# Surrogate-model predictions for known or invented materials

Task: estimate the ML-r2SCAN result for tetragonal HfTa6Nb6IrW4 (I-42m, #121).
Answer: absorption of a small sphere in water (700 to 1350 nm) 4.21 μm²/μm³

Q: What does ML-r2SCAN give for orthorhombic YCoGa4 (Cmcm, #63)?
A: The absorption of a small sphere in water (700 to 1350 nm) is 4.42 μm²/μm³.

Task: estimate the ML-r2SCAN result for monoclinic Hf3Zr2Ru2 (C2/m, #12).
Answer: absorption of a small sphere in water (700 to 1350 nm) 4.77 μm²/μm³

Q: What does ML-r2SCAN give for Ba3TiZn2Au (R3)?
A: The absorption of a small sphere in water (700 to 1350 nm) is 6.28 μm²/μm³.

Task: estimate the ML-r2SCAN result for Ti3Co2Au (P4/mmm).
Answer: absorption of a small sphere in water (700 to 1350 nm) 6.44 μm²/μm³

Q: What does ML-r2SCAN give for monoclinic Zr5NbC6 (C2/m, #12)?
A: The absorption of a small sphere in water (700 to 1350 nm) is 7.69 μm²/μm³.

Q: What does ML-r2SCAN give for hexagonal TbCo6Sn6 (P6/mmm, #191)?
A: The absorption of a small sphere in water (700 to 1350 nm) is 4.65 μm²/μm³.

Q: What does ML-r2SCAN+rVV10 give for cubic Ba6Bi2NSe (Fm-3m, #225)?
A: The absorption of a small sphere in water (700 to 1350 nm) is 5.84 μm²/μm³.

Q: What does ML-r2SCAN give for monoclinic La4Rh2Ga5 (P2/m, #10)?
A: The absorption of a small sphere in water (700 to 1350 nm) is 4.78 μm²/μm³.

Task: estimate the ML-r2SCAN result for Ca2Ni16Ge4Pt9 (R3m).
Answer: absorption of a small sphere in water (700 to 1350 nm) 4.20 μm²/μm³

Q: What does ML-r2SCAN give for Ta3Ti9CuPt15Au2 (Pmm2)?
A: The absorption of a small sphere in water (700 to 1350 nm) is 4.11 μm²/μm³.

Task: estimate the ML-r2SCAN result for monoclinic Th3Pa9Pt3RhN2 (Pm, #6).
Answer: absorption of a small sphere in water (700 to 1350 nm) 3.51 μm²/μm³